Estimates for ideal, clean interfaces

hexagonal MoTe₂(0001)/Cu₂ZnSiTe₄(001) by ML-predicted r²SCAN+rVV10 → work per unit area to separate the interface into two free surfaces 0.36 J m-2
Y₂C(101̄4)/TaSi₂(101̄0) by ML-predicted r²SCAN+rVV10 → work per unit area to separate the interface into two free surfaces 2.83 J m-2
hexagonal Co(101̄0)/TiAl₃(101) by ML-predicted r²SCAN+rVV10 → work per unit area to separate the interface into two free surfaces 3.75 J m-2
Fddd TiGe2(010) on I4/mmm NbGa3(101) by ML-predicted r²SCAN+rVV10 → work per unit area to separate the interface into two free surfaces 2.6 J m-2
P6/mmm NbB2(0001) on P4/mcc NbTe4(111) by ML-predicted r²SCAN+rVV10 → work per unit area to separate the interface into two free surfaces 2.86 J m-2
LiB₃O₅(100)/cubic C(100) by ML-predicted r²SCAN+rVV10 → work per unit area to separate the interface into two free surfaces 0.96 J m-2
FePd(001)/monoclinic Al₂O₃(100) by ML-predicted r²SCAN+rVV10 (remark: this method failed a lab check: work of separation) → work per unit area to separate the interface into two free surfaces 1.27 J m-2
Pt₂Si₃(101̄0)/HgCdO₂(111̄) by ML-predicted r²SCAN+rVV10 (remark: this method failed a lab check: work of separation) → work per unit area to separate the interface into two free surfaces 1.72 J m-2
PrOCl(001)/PdSe₂(001) by ML-predicted r²SCAN+rVV10 → work per unit area to separate the interface into two free surfaces 0.42 J m-2
P42/mnm Ti2N(111) on Pm-3m BaNbO3(110) by ML-predicted r²SCAN+rVV10 → work per unit area to separate the interface into two free surfaces 2.35 J m-2
Ag(001) on LaAlO3(11−20) (rhombohedral perovskite structure) by ML-predicted r²SCAN+rVV10 (remark: this method failed a lab check: a work of adhesion's change between two substrates) → reversible work per unit area to separate the interface into two free surfaces 0.81 J m-2
YSi(001)/Pd(100) by ML-predicted r²SCAN+rVV10 → work per unit area to separate the interface into two free surfaces 3.91 J m-2